Estimates, from a fitted model

# ML-estimated band gap energy [electron-volts]; ML-estimated coefficient of thermal conductivity [W/(cm K)]; ML-estimated volume per atom V₀ [Å³ per atom]
Ce5As2Se9Cl3: 1.70 0.008 26
LiAlS<sub>2</sub>: 4.84 0.10 19.7
Sr<sub>2</sub>ZnBr<sub>2</sub>O<sub>2</sub>: 3.55 0.018 20
Eu<sub>2</sub>PO<sub>4</sub>F: 2.86 0.025 13.8
CuGeSe<sub>2</sub>O<sub>7</sub>: 3.23 0.032 13.2
Lu<sub>7</sub>O<sub>12</sub>: 5.44 0.12 13.9
Rb<sub>2</sub>SiSe<sub>3</sub>: 2.71 0.0075 33
Cd<sub>0.35</sub>Cu<sub>0.65</sub>O: 1.20 0.047 11.5
TlBiH<sub>4</sub>C<sub>4</sub>O<sub>10</sub>: 3.42 0.012 12.1
K2LiInCl6: 4.89 0.009 25
K<sub>3</sub>PdF<sub>7</sub>: 2.66 0.012 15.9
Ca<sub>0.84</sub>Fe<sub>0.16</sub>O: 3.05 0.042 13.5
K<sub>1.8</sub>Rb<sub>0.2</sub>VAgS<sub>4</sub>: 1.82 0.009 26
BaNb<sub>2</sub>As<sub>2</sub>O<sub>11</sub>: 3.37 0.021 14.5
Cu<sub>0.02</sub>Ag<sub>0.98</sub>I: 2.81 0.0026 34
DyTeBr<sub>7</sub>: 2.65 0.0050 35
Ce<sub>0.98</sub>Pr<sub>0.02</sub>O<sub>2</sub>: 3.22 0.10 13.3
Ba<sub>2</sub>Al<sub>0.1</sub>Se<sub>5</sub>As<sub>1.9</sub>: 1.50 0.0059 30
MgGa<sub>2</sub>GeSe<sub>4</sub>: 1.99 0.026 24
ZrS<sub>0.6</sub>Se<sub>1.4</sub>: 1.24 0.053 24
CdGe<sub>3.2</sub>Bi<sub>0.8</sub>Pb<sub>2</sub>S<sub>9</sub>: 1.84 0.0057 24
PIrSe: 1.46 0.17 16.2
Ag<sub>2</sub>InGa<sub>0.3</sub>Cr<sub>0.7</sub>S<sub>4</sub>: 1.47 0.0057 21
Ba<sub>2</sub>LiCu<sub>3</sub>S<sub>5</sub>: 0.56 0.0079 20
SePO<sub>4</sub>Cl<sub>0.95</sub>Br<sub>0.05</sub>: 4.45 0.023 16.1
Mo<sub>0.99</sub>Mn<sub>0.01</sub>S<sub>2</sub>: 1.81 0.75 17.6
Li2ZrPb0.98Sn0.02Se4: 1.28 0.008 23
Sb<sub>2</sub>Se<sub>2.5</sub>S<sub>0.5</sub>: 1.19 0.009 27
Sn<sub>0.77</sub>Ge<sub>0.23</sub>S: 1.27 0.009 24
Rb2CuTa2O6: 2.38 0.015 15.2
KGdS<sub>1.96</sub>O<sub>0.04</sub>: 3.76 0.025 26
KAl3Se5: 3.45 0.014 27